These calculated values have been blurred a little, so none is exact

- ferroelectric orthorhombic HfO₂, F(O)-Zr(Hf): approximate HSE06 Eb (Fermi level at the host's own trapped hole's level, positive means attraction) -0.05 eV
- α-Al2O3 [R-3c], La on Al's site next to interstitial O: approximate HSE06 Eb ((La(Al)-Oᵢ)⁻² from La(Al)⁰ + Oᵢ⁻², positive means attraction) 0.8 eV
- ordered Hf₀.₅Zr₀.₅O₂ [Pc, #7], Si(Hf)-Sr(Hf), chemically ordered alloy: approximate HSE06 (remark: the host may rearrange around Si_Hf–Sr_Hf(0)) Eb ((Si(Hf)-Sr(Hf))⁰ from Si(Hf)⁰ + Sr(Hf)⁰, positive means attraction) 1.85 eV
- α-GaN, Al(Ga)-Hᵢ: approximate HSE06 Eb ((Al(Ga)-Hᵢ)⁻¹ from Al(Ga)⁰ + Hᵢ⁻¹, positive means attraction) 0.5 eV